Crystal  Space group  Theory  Interband ε2 (0.75 eV)
Ni3Ag8Zn3  Immm  ML-DFT (r2SCAN)  43
PtAu7  Fm-3m  ML-DFT (r2SCAN)  32
BaAuZn11  C2/m  ML-DFT (r2SCAN)  73
Gd9Co  P2_1/c  ML-DFT (r2SCAN)  37
Ba2ScPd4Sn3  P-4m2  ML-DFT (r2SCAN)  42
Au3TeS3  P21/m  ML-r2SCAN+rVV10  9
Ca2Au3In2  C2/m  ML-DFT (r2SCAN)  54
CaZrGa  P4/nmm  ML-DFT (r2SCAN)  22
SrSnC  Cmcm  ML-DFT (r2SCAN)  10
In3Te4PdSe4  Pm  ML-r2SCAN+rVV10  12
Pt2Cu8Ga  Immm  ML-DFT (r2SCAN)  51
BaCa3Sc4Pd12  Cmmm  ML-DFT (r2SCAN)  40
HfNb12In3  Pmmm  ML-DFT (r2SCAN)  72
ScRhCu4  F-43m  ML-DFT (r2SCAN)  59
Mg4ScMn3Ni3Pt15  Im-3m  ML-DFT (r2SCAN)  61
Cr6RhIr5  Immm  ML-DFT (r2SCAN)  56
Ca2AgAl3In4  P-4m2  ML-DFT (r2SCAN)  24
ScTiAu4Ga2  P4/mmm  ML-DFT (r2SCAN)  33
CaLiRu  P-6m2  ML-DFT (r2SCAN)  13
Ca2Ir3Hf  Cm  ML-DFT (r2SCAN)  38
FeCoSi2B4C4  C222  ML-DFT (r2SCAN)  16
Ta4ReSn2W  P4/nmm  ML-DFT (r2SCAN)  32
CaNiC2  Amm2  ML-DFT (r2SCAN)  1.4
Sr2Au4In2Al  I4/mmm  ML-DFT (r2SCAN)  38
Sr2Ag3Ge  R-3m  ML-DFT (r2SCAN)  42
La4NiS3  P2/c  ML-DFT (r2SCAN)  35
Ba3Rh7Mg2  R-3m  ML-DFT (r2SCAN)  52
Hf4TlC3Bi  P21/m  ML-DFT (r2SCAN)  36
Hf2Mn3Ge  R-3m  ML-DFT (r2SCAN)  46
Tb8Hf2Zn15Cu15  P321  ML-DFT (r2SCAN)  68
Ba4Zn6NiSn4Au2  I4mm  ML-DFT (r2SCAN)  29
Ti2Sb2F  I4/mmm  ML-DFT (r2SCAN)  24